Predictions of a model fitted to DFT (not first-principles results):

According to ML-DFT-r2SCAN, intermetallic VPd₅Pt₅ in P1, #1 has a plasma frequency of 3.32 eV.
At the ML-DFT-r2SCAN level, Hf₂Ni₄PtGe₃ (hafnium nickel platinum germanide) in P4̄m2, #115 shows a plasma frequency of 3.55 eV.
At the ML-r²SCAN+rVV10 level, Bi₁₀Na₃Sr₂YZr in R3m, #160 shows a plasma frequency of 3.40 eV.
At the ML-DFT-r2SCAN level, LiMgZr in P4/nmm shows a plasma frequency of 3.63 eV.
At the ML-DFT-r2SCAN level, Bi₃AgN (bismuth silver nitride) in Pm3̄m, #221 shows a plasma frequency of 5.53 eV.
At the ML-DFT-r2SCAN level, Sc2AlGaFe4C2 in Cmcm shows a plasma frequency of 2.12 eV.
At the ML-DFT-r2SCAN level, intermetallic ScAg₂Sn in Fm3̄m, #225 shows a plasma frequency of 5.01 eV.
According to ML-DFT-r2SCAN, LaTiAg2 in C2 has a plasma frequency of 2.15 eV.
According to ML-DFT-r2SCAN, intermetallic TiMg₉Pt₂ in I4₁/amd, #141 has a plasma frequency of 2.60 eV.
According to ML-r²SCAN+rVV10, La2ZnP in Cmcm has a plasma frequency of 2.48 eV.
According to ML-DFT-r2SCAN, Pd4Pt3P2 in P-1 has a plasma frequency of 3.71 eV.
At the ML-DFT-r2SCAN level, intermetallic YFe in Pbam, #55 shows a plasma frequency of 1.96 eV.
At the ML-DFT-r2SCAN level, Y₄Al₂Te (yttrium aluminum telluride) in C2/m, #12 shows a plasma frequency of 2.20 eV.
According to ML-DFT-r2SCAN, intermetallic TaGa₂Al in P4/mmm, #123 has a plasma frequency of 5.33 eV.
At the ML-DFT-r2SCAN level, intermetallic Y₄Pd₁₅Bi in P4/mmm, #123 shows a plasma frequency of 3.26 eV.
According to ML-DFT-r2SCAN, trinickel silicide in Pmmn, #59 has a plasma frequency of 4.77 eV.
At the ML-DFT-r2SCAN level, intermetallic Ca₇Cu₂Zn in I4/mmm, #139 shows a plasma frequency of 3.10 eV.
According to ML-r²SCAN, from the Fermi surface, intermetallic Ga₃HgPb₂ in P2₁/m, #11 has a mean plasma frequency of 5.73 eV.
According to ML-DFT-r2SCAN, FeAl₂Ge₂ (iron aluminum germanide) in C2/m, #12 has a plasma frequency of 3.02 eV.
According to ML-DFT-r2SCAN, intermetallic ZnIn₂Ga in R3m, #160 has a plasma frequency of 8.89 eV.
At the ML-DFT-r2SCAN level, intermetallic MnPd₆Au₅ in Cmmm, #65 shows a plasma frequency of 5.21 eV.
At the ML-DFT-r2SCAN level, Ca₂Cr₃Ir₂B₄ (calcium chromium iridium boride) in P3̄, #147 shows a plasma frequency of 2.03 eV.
At the ML-DFT-r2SCAN level, intermetallic GaSr₂CaPt in P4/mmm, #123 shows a plasma frequency of 3.14 eV.
According to ML-DFT-r2SCAN, CaRh₅Sc₄TaW in P4/mmm, #123 has a plasma frequency of 3.54 eV.